trigonal SrMg2Bi2(0001)/cubic Li2S(111) interface by ML-r2SCAN+rVV10 with HSE06 band edges => barrier height for holes going from SrMg2Bi2 to Li2S 2.94 eV
cubic ZnTe(100)/tetragonal BaTe3(001) interface by ML-r2SCAN+rVV10 with HSE06 band edges => barrier height for holes going from ZnTe to BaTe3 0.72 eV
tetragonal La2O2Te(102)/cubic BaSnO3(100) interface by ML-r2SCAN+rVV10 with HSE06 band edges => barrier height for holes going from La2O2Te to BaSnO3 2.59 eV
rhombohedral MoS2(0001)/Cu2S3(010) (Fdd2) interface by ML-r2SCAN+rVV10 with HSE06 band edges => barrier height for holes going from MoS2 to Cu2S3 -0.06 eV
rhombohedral Ba2BiSbO6(10-14)/cubic PtP2(100) interface by ML-r2SCAN+rVV10 with HSE06 band edges => barrier height for holes going from Ba2BiSbO6 to PtP2 -0.94 eV
hexagonal BN(0001)/tetragonal AlInP2(100) [zincblende (110)] interface by ML-r2SCAN+rVV10 with HSE06 band edges => barrier height for holes going from BN to AlInP2 -1.11 eV
orthorhombic PtO2(100)/hexagonal ZnO(10-10) interface by ML-r2SCAN+rVV10 with HSE06 band edges => barrier height for holes going from PtO2 to ZnO 0.28 eV
R-3c AlF3(11-20) on Pbca HfO2(010) by ML-r2SCAN+rVV10 with HSE06 band edges => barrier height for holes going from AlF3 to HfO2 -2.89 eV
tetragonal HfO2(001)/cubic GaN(111)B interface, coincidence cell 3 by ML-r2SCAN+rVV10 with HSE06 band edges => barrier height for holes going from HfO2 to GaN -1.89 eV
Fm-3m CaSe(100) on Ia-3 Y2O3(110) by ML-r2SCAN+rVV10 with HSE06 band edges => barrier height for holes going from CaSe to Y2O3 2.19 eV
Pnma Sr2Ge(001) on Pnma GeSe(100) by ML-r2SCAN+rVV10 with HSE06 band edges => barrier height for holes going from Sr2Ge to GeSe 0.67 eV
orthorhombic SrBi2Ta2O9(100)/cubic NaBr(100) interface by ML-r2SCAN+rVV10 with HSE06 band edges => barrier height for holes going from SrBi2Ta2O9 to NaBr -0.41 eV
Fm-3m Xe(100) on F-43m InP(110) by ML-r2SCAN+rVV10 with HSE06 band edges => barrier height for holes going from Xe to InP -2.87 eV
rhombohedral RbLaS2(0001)/trigonal Se(10-10) interface by ML-r2SCAN+rVV10 with HSE06 band edges => barrier height for holes going from RbLaS2 to Se 0.65 eV
cubic BP(110)/rhombohedral CuAlO2(01-12) interface by ML-r2SCAN+rVV10 with HSE06 band edges => barrier height for holes going from BP to CuAlO2 0.88 eV
orthorhombic ZnGeN2(010)/cubic Cs2ZrCl6(110) interface by ML-r2SCAN+rVV10 with HSE06 band edges => barrier height for holes going from ZnGeN2 to Cs2ZrCl6 1.92 eV